Estimates from a network trained on simulations (not calculations).

Calculations on Sc4Ti2TlN4 in P4/nmm, no. 129 with ML-r²SCAN+rVV10 yield an elastic stiffness constant C44 of 74.1 GPa.
Calculations on Nb2Zn6CuRu2 in Pmmn, no. 59 with ML-r2SCAN meta-GGA yield an elastic stiffness constant C44 of 61.8 GPa.
Calculations on La2Au2SnSi in P3m1, no. 156 with ML-r2SCAN meta-GGA yield an elastic stiffness constant C44 of 41.5 GPa.
With ML-r2SCAN meta-GGA, we obtain for Mn2HfTiRh4 in P4/mmm an elastic stiffness constant C44 of 94.0 GPa.
With ML-r2SCAN meta-GGA, we obtain for Ca2AuIn3Sn4 in P-4m2, no. 115 an elastic stiffness constant C44 of 8.5 GPa.
Calculations on NiCrRh2 in P4mm, no. 99 with ML-r2SCAN meta-GGA yield an elastic stiffness constant C44 of 144.8 GPa.
With ML-r2SCAN meta-GGA, we obtain for Ni7S3 in C2/m, no. 12 an elastic stiffness constant C44 of 52.9 GPa.
Calculations on BaCu4P10 in R3m with ML-r2SCAN meta-GGA yield an elastic stiffness constant C44 of 43.3 GPa.
Calculations on BaSr2CaPd in P4/mmm, no. 123 with ML-r2SCAN meta-GGA yield an elastic stiffness constant C44 of 11.5 GPa.
With ML-r2SCAN meta-GGA, we obtain for Lu3NiGa5 in P-62m, no. 189 an elastic stiffness constant C44 of 92.3 GPa.
Calculations on La4Mo6AsSe10S in P-6m2, no. 187 with ML-r²SCAN+rVV10 yield an elastic stiffness constant C44 of 43.9 GPa.
With ML-r2SCAN meta-GGA, we obtain for CaNi2Sn2 in C2/m an elastic stiffness constant C44 of 33.9 GPa.
Calculations on Sc15In2Te4S6 in P21/m, no. 11 with ML-r2SCAN meta-GGA yield an elastic stiffness constant C44 of 48.9 GPa.
Calculations on Zr12TaCr3Si8 in P-3m1, no. 164 with ML-r2SCAN meta-GGA yield an elastic stiffness constant C44 of 72.1 GPa.
Calculations on Y3Rh2Sn3 in P63/mcm, no. 193 with ML-r2SCAN meta-GGA yield an elastic stiffness constant C44 of 48.1 GPa.
With ML-r2SCAN meta-GGA, we obtain for Ni3Pt2In4 in C2/m, no. 12 an elastic stiffness constant C44 of 56.2 GPa.